1. solid solution of lanthanum in platinum at a temperature of 400 K: ML-DFT (r2SCAN) free energy change per solute atom on segregation from the bulk to grain boundaries -1.4 eV